Compound; Symmetry; Theory; Remark; Result
Ta2CuAg8F20; C2/m; ML-DFT-r2SCAN; without LO-TO splitting; highest zone-center phonon 651 cm-1
cubic Zr₃Ir₃Sb₄; I4̄3d, #220; ML-DFT-r2SCAN; -; hole mass 1.94 m_e
InAs/GaP heterojunction, (001) orientation, at the in-plane lattice constant of InP; -; ML-HSE06 with spin–orbit coupling; this method failed a lab check; hole barrier from the first layer into the second 0.22 eV
Mg5Zn7Ag3Sn4Au3; P2; ML-DFT-r2SCAN; -; plasma frequency 4.75 eV
monoclinic ZrHf₃Si₄; Pm, #6; ML-DFT-r2SCAN; -; plasma frequency 2.75 eV
β-AlGaO3/β-Al0.75In0.25GaO3 on β-Al1.25In0.25Ga0.5O3(010); -; an ML model of a dielectric-dependent hybrid with spin–orbit coupling; this method failed a lab check; electron barrier from the first layer into the second -0.62 eV
single-layer GeSe contacted by Zn (101̄0); -; ML-r2SCAN+rVV10 with HSE06 band edges; this method failed a lab check; electron barrier 0.85 eV
a-HfSiO₄–Re₃Bi interface, with 2 interfacial O atoms per nm²; -; ML-DFT-r2SCAN; "a learned potential made the glass; this method failed a lab check"; effective work function 4.78 eV